Surrogate-model predictions

| Crystal | Space group | System | Method | Remark | Result |
|---|---|---|---|---|---|
| α-Al2O3 | - | nearest-neighbor pair of a Cu_i interstitial and a tantalum atom occupying an aluminum site | ML-HSE06 | shallow levels aren't counted | E(0/-1) − E_VBM 6.75 eV |
| ferroelectric orthorhombic HfO2 | - | nearest-neighbor pair of substitutional Si on the O sublattice and P substituting for Hf | ML-predicted HSE06 | shallow levels aren't counted | energy of the -3/-5 transition above the valence band top 5.58 eV |
| wurtzite GaN | P63mc | 1NN complex of the Ba_Ga substitutional defect with an extra Ni atom between lattice sites | estimated HSE06 | shallow levels aren't counted | (+2/+1) level measured from the valence band maximum 0.25 eV |